Surrogate-model predictions

Cu3Al(100) covered by Nb5N6(10-12); estimated r2SCAN+rVV10; work of separation 2.05 J/m²
IrSi(011) covered by β-Co(100); estimated r2SCAN+rVV10; work of separation 3.44 J/m²
Pm-3m YbIn(110) on Pm-3n Mo3Ga(100); estimated r2SCAN+rVV10; work of separation 2.8 J/m²
Au(111) deposited on Sr-ended SrZrO3(101); estimated r2SCAN+rVV10 (remark: this method failed a lab check: a work of adhesion's change between two substrates); work of separation 0.85 J/m²